Ta2N (space group Pbcn), (111) surface
functional: ML-RPBE
ΔE_H (RPBE): -0.98 eV

1L-antimonene contacted by Mg(10-10)
functional: ML-r2SCAN+rVV10 with HSE06 band edges
remark: this method failed a lab check
electron barrier height: 0.65 eV

Ho5IrBi3 (space group P63/mcm)
functional: ML-DFT (r2SCAN)
formation enthalpy: -0.91 eV/atom

film of crystalline NbRuC$_{2}$ on Al$_{2}$O$_{3}$, interfacial oxygen 7 nm⁻²
functional: ML-DFT (r2SCAN)
remark: a learned potential made the glass; this method failed a lab check
effective work function: 4.91 eV

Mg7S16TcO56 (space group P1), (10-1) surface
functional: ML-DFT (r2SCAN)
surface energy: 0.40 J/m²

LaSn$_{3}$/GaAs(110) Schottky contact
functional: ML-DFT (r2SCAN)
γ$_{int}$: 0.24 J/m²

NiCu$_{6}$Zn$_{2}$ (space group No. 69)
functional: ML-DFT (r2SCAN)
estimated bandgap energy: 0.00 eV

Rb$_{3}$Cd$_{2}$F$_{7}$ (space group No. 139)
functional: ML-hybrid DFT (HSE06)
estimated bandgap energy: 5.67 eV

YRhGe$_{2}$ (space group No. 63)
functional: ML-DFT (r2SCAN)
shear modulus: 34.1 GPa

glassy Co$_{62}$Zr$_{28}$Ni$_{10}$
functional: ML-DFT (r2SCAN)
remark: a learned potential made the glass
E$_{form}$: -0.09 eV/atom

GdTl$_{4}$CSe$_{2}$S$_{3}$ (space group No. 9)
functional: ML-r2SCAN+rVV10
remark: without LO-TO splitting
highest phonon wavenumber at q = 0 (without LO–TO splitting): 1048 cm⁻¹

junction between PbHf$_{x}$Ti$_{1-x}$O$_{3}$ (x = 0.25) and LaAlO$_{3}$ on NaNbO$_{3}$(001)
functional: an ML model of a dielectric-dependent hybrid+SOC
remark: this method failed a lab check
conduction band offset of the second layer with respect to the first layer: 1.93 eV